At the ML-r²SCAN+rVV10 level, Cmcm Al2TiO5(010) on Fm-3m Cs2PtCl6(110) (remark: this method failed a lab check) shows a W_sep of 0.27 J m⁻².
According to ML-r²SCAN+rVV10, a tetragonal YSi2 (103)/cubic Ca (100) junction (remark: this method failed a lab check) has a W_sep of 1.51 J m⁻².
According to ML-r²SCAN+rVV10, a fcc Au (111)/pyrochlore Bi2Ru2O7 (100) junction (remark: this method failed a lab check) has a W_sep of 1.00 J m⁻².
According to ML-r²SCAN+rVV10, a rhombohedral Cs2O (0001)/tetragonal Tb2O2Te (102) junction, coincidence cell 2 (remark: this method failed a lab check) has a W_sep of 0.28 J m⁻².